At the ML-r2SCAN level, Mg1 O6 Ta2 in Pbcn (at T = 300 K) shows a median lifetime (heat carriers) of 16.7 ps.
According to ML-r2SCAN, amorphous Fe73W19Sn8 (remark: a learned potential made the glass) has a mean coordination of 12.5.
According to ML-r2SCAN+rVV10, Al1 Cu2 Nb1 Te4 in I-4 has a magnetisation of 0.047 T.
According to ML-r2SCAN+SOC, Ca1 F6 In1 Li1 in P-31c has a conduction spin splitting of 0.0 meV.
At the ML-r2SCAN level, Cu1 O6 Pd1 V1 in C2/m shows a Debye temperature of the mean phonon frequency of 741 K.
According to ML-r2SCAN, Cu1 Sn1 Sr1 in Pnma has a cohesive energy of 3.38 eV/atom.
According to ML-r2SCAN, Co2 Rh3 Y11 Zn10 in I4/mmm has a bulk over shear modulus of 1.96.
At the ML-r2SCAN level, Gd1 Mo2 O8 Tl1 in P4/nnc (at T = 300 K) shows a median lifetime (heat carriers) of 1.49 ps.
At the ML-r2SCAN level, Au1 F7 Sn1 in I4mm shows a highest polar longitudinal frequency of 693 cm-1.
At the ML-r2SCAN+rVV10 level, Cs1 Hf1 S17 Se2 in Cm (at T = 300 K) shows a lattice thermal conductivity in 100 nm grains of 0.418 W/(m K).
At the ML-r2SCAN level, Hf2WAl3 in R-3m shows a reflectance (550 nm) of 50.8 %.
At the ML-r2SCAN level, Cu1 Ga8 Rh2 in C2/m shows a reflectance (450 nm) of 56.8 %.
According to ML-r2SCAN+rVV10, Cu2 O2 Y1 in Pnma has a volume of 13.1 Å³/atom.
According to ML-r2SCAN, EuSc2O4Br in P4/mmm has an elastic constant (C66) of 81.4 GPa.
According to ML-r2SCAN, BaZn(CN2)2 in I-42d has a Young's modulus of 46.3 GPa.
According to ML-r2SCAN, NdNiP2 in P4/nmm has an absorption of a small sphere in water (400 to 700 nm) of 20.3 μm²/μm³.
At the ML-r2SCAN shifted to the HSE06 gap level, O5 Se2 Ti2 Y2 in C2/m shows an efficiency of an ideal solar cell 0.5 μm thick by direct absorption of 15.4 %.
According to ML-r2SCAN+rVV10, S2 Se6 Ta4 U1 in P63/mmc has a net moment of 0.072 μB/atom.
According to ML-r2SCAN+rVV10 and r2SCAN, Ba5 O2 P2 in P42/nnm has a total infrared intensity of 7322 km/mol.
According to ML-r2SCAN, Al4 Ge1 Mg1 in Cmmm has a wavelength (dip in reflectance) of 692 nm.
At the ML-r2SCAN shifted to the HSE06 gap level, B6 Na2 O11 Zn1 in C2/c shows an onset of direct absorption at 10 per μm of 8.09 eV.
According to ML-r2SCAN, Ag1 Be2 Ga1 S4 in I-42m (at T = 300 K) has a lattice thermal diffusivity of 3.68 mm²/s.
According to ML-r2SCAN, O1 Pb1 Sc3 in Cmcm has an elastic constant (C12) of 66 GPa.
At the ML-r2SCAN level, NiPt2Mg4 in R-3m shows an interband ε2 (1.5 eV) of 23.2.
At the ML-r2SCAN level, Cu1 S6 Y3 in P-1 shows a vibrational free energy (50 K) of 36.3 meV/atom.
At the ML-r2SCAN shifted to the HSE06 gap level, Al6 Ba3 La4 O21 Sc2 in P-1 shows a direct absorption at 589 nm of 0.0 per μm.
According to ML-HSE06+SOC, N0.0625Ge0.9375/Si0.71875Sn0.28125 on Si0.5Ge0.5(001) has an estimated second layer's gap of 0.69 eV.
At the ML-r2SCAN level, Mg3Ge12Al in P4/mmm shows a wavelength (dip in reflectance) of 502 nm.
According to ML-r2SCAN, Br8 O24 Sr8 Ta1 V7 in I-4 (at T = 300 K) has a median free path (heat carriers) of 5.8 nm.
At the ML-r2SCAN level, C24H12N2S2 in P-1 shows a r2SCAN gap without the coupling of 0.84 eV.
At the ML-r2SCAN+SOC level, Cd1 Cl4 H2 in Fddd shows a valence spin splitting coefficient α of 0.0000 eV Å.
At the ML-r2SCAN+SOC level, C18H12BrF5O in P-1 shows a conduction spin splitting of 0.0 meV.